A fitted model's guesses for known or invented materials (not first-principles results):

Task: estimate the ML-r2SCAN with HSE06 band edges result for a Nb-site vacancy (VNb) in monoclinic barium dysprosium niobate (P21/c) (remark: further charges may be stable; 4f levels left out).
Answer: (0/1-) CTL above the VBM 1.77 eV

Q: What does ML-r2SCAN with HSE06 band edges give for a P-on-Si substitution (PSi) in hexagonal ZrK2Si3O9 (P63/m) (remark: further charges may be stable)?
A: The (1+/0) CTL above the VBM is 5.22 eV.

Task: estimate the ML-r2SCAN+U result for the Mg–Sc exchange defect in triclinic Zn2Mn2ScMgO8 (P-1) (charge: 0).
Answer: formation energy of a close antisite pair -0.05 eV

Q: What does ML-DFT-HSE06 give for hexagonal W3SnS8 (P63mc)?
A: The predicted band gap E_g is 0.65 eV.

Task: estimate the ML-DFT-r2SCAN result for triclinic NbTi4SiSbN4 (P1).
Answer: room-temperature resistivity 50 μΩ·cm

Task: estimate the ML-DFT-HSE06 result for tetragonal Au15Sc3Yb2 (P4/nmm).
Answer: predicted band gap E_g 0.00 eV

Q: What does ML-DFT-r2SCAN give for cubic Pb26Ir8La3Sr3 (Pm-3n)?
A: The predicted band gap E_g is 0.00 eV.

Task: estimate the ML-HSE06 + SOC result for In0.3125Ga0.6875As0.25P0.75/ZnS0.4375Te0.5625 on Ge(110) (remark: this method failed a lab check).
Answer: VBM of In0.3125Ga0.6875As0.25P0.75 relative to ZnS0.4375Te0.5625 0.01 eV